# Neural-network predictions for real and hypothetical materials

a Hf₂Si contact to AlGaSb₂(001) was studied in ML-r2SCAN with HSE06 band edges (remark: this method failed a lab check), where its electron barrier equals 0.5 eV. Within ML-r2SCAN with HSE06 band edges, a Mg₂Er contact to Ge(111) (remark: this method failed a lab check; 4f levels left out) is found to have an electron barrier of 0.4 eV. RuAl on Si(111), with segregated S was studied in ML-r2SCAN with HSE06 band edges (remark: this method failed a lab check), where its electron barrier equals 0.6 eV. a Mg₃La contact to β-Ga₂O₃(-201) was studied in ML-r2SCAN with HSE06 band edges (remark: this method failed a lab check), where its electron barrier equals -0.4 eV. a ScSn₂ contact to BeTe(110) was studied in ML-r2SCAN with HSE06 band edges (remark: this method failed a lab check), where its electron barrier equals 1.6 eV. a Zr₃Co contact to AlAs(001) was studied in ML-r2SCAN with HSE06 band edges (remark: this method failed a lab check), where its electron barrier equals 0.6 eV. an Y₃Si₅ contact to β-Ga₂O₃(001) was studied in ML-r2SCAN with HSE06 band edges (remark: this method failed a lab check), where its electron barrier equals -0.1 eV. Within ML-r2SCAN with HSE06 band edges, Ta on 6H-SiC(0001) (remark: this method failed a lab check) is found to have an electron barrier of 0.5 eV. a SrSi contact to O-terminated diamond(110) was studied in ML-r2SCAN with HSE06 band edges (remark: this method failed a lab check), where its electron barrier equals 2.0 eV. Within ML-r2SCAN with HSE06 band edges, a Zr₂Ag contact to CdTe(001) (remark: this method failed a lab check) is found to have an electron barrier of 0.3 eV. a ScB₁₂ contact to Si(111) was studied in ML-r2SCAN with HSE06 band edges (remark: this method failed a lab check), where its electron barrier equals 0.4 eV. Within ML-r2SCAN with HSE06 band edges, a Pt₃Zn contact to 4H-SiC(0001) (remark: this method failed a lab check) is found to have an electron barrier of 1.9 eV. Within ML-r2SCAN with HSE06 band edges, a Pd₂As contact to CdSe(000-1) (remark: this method failed a lab check) is found to have an electron barrier of 0.3 eV. Within ML-r2SCAN with HSE06 band edges, a HfPd₃ contact to β-Ga₂O₃(010) (remark: this method failed a lab check) is found to have an electron barrier of 0.5 eV. Within ML-r2SCAN with HSE06 band edges, an YPt₃ contact to β-Ga₂O₃(100) (remark: this method failed a lab check) is found to have an electron barrier of 0.4 eV. a ScP contact to H-terminated diamond(110) was studied in ML-r2SCAN with HSE06 band edges (remark: this method failed a lab check), where its electron barrier equals 4.6 eV. Within ML-r2SCAN with HSE06 band edges, a W contact to Ge(001) (remark: this method failed a lab check) is found to have an electron barrier of 0.6 eV. a MoNi₄ contact to Si(110), with Pt segregated at the interface was studied in ML-r2SCAN with HSE06 band edges (remark: this method failed a lab check), where its electron barrier equals 0.7 eV. TaCr2 on Cd2SeTe(001) was studied in ML-r2SCAN with HSE06 band edges (remark: this method failed a lab check), where its electron barrier equals 0.1 eV. a Sn contact to AlGaN₂(000-1) was studied in ML-r2SCAN with HSE06 band edges (remark: this method failed a lab check), where its electron barrier equals 2.2 eV. a TiH₂ contact to InAlAs₂(001) was studied in ML-r2SCAN with HSE06 band edges (remark: this method failed a lab check), where its electron barrier equals 0.4 eV. a TiNi contact to InP(001) was studied in ML-r2SCAN with HSE06 band edges (remark: this method failed a lab check), where its electron barrier equals 0.3 eV. Within ML-r2SCAN with HSE06 band edges, a Zr₂Ag contact to β-Ga₂O₃(-201) (remark: this method failed a lab check) is found to have an electron barrier of -0.3 eV. Within ML-r2SCAN with HSE06 band edges, a V₃Sn contact to O-terminated diamond(111) (remark: this method failed a lab check) is found to have an electron barrier of 3.2 eV. an ErPt₂ contact to CdS(0001) was studied in ML-r2SCAN with HSE06 band edges (remark: this method failed a lab check; 4f levels left out), where its electron barrier equals -0.3 eV. Within ML-r2SCAN with HSE06 band edges, a LuSi contact to InGaAs₂(001) (remark: this method failed a lab check) is found to have an electron barrier of -0.3 eV. a Ti₃Sb contact to AlGaN₂(10-10) was studied in ML-r2SCAN with HSE06 band edges (remark: this method failed a lab check), where its electron barrier equals 1.4 eV. a NbC contact to Ge(110) was studied in ML-r2SCAN with HSE06 band edges (remark: this method failed a lab check), where its electron barrier equals 0.5 eV. a Ni₂In₃ contact to Si(001) was studied in ML-r2SCAN with HSE06 band edges (remark: this method failed a lab check), where its electron barrier equals 0.6 eV. Within ML-r2SCAN with HSE06 band edges, a Pt₂Te₃ contact to ZnTe(001) (remark: this method failed a lab check) is found to have an electron barrier of 1.7 eV. Within ML-r2SCAN with HSE06 band edges, HfH2 on ZnS(110) (remark: this method failed a lab check) is found to have an electron barrier of 1.1 eV. Within ML-r2SCAN with HSE06 band edges, an AuCu₃ contact to Ga₂AsSb(001) (remark: this method failed a lab check) is found to have an electron barrier of 0.2 eV.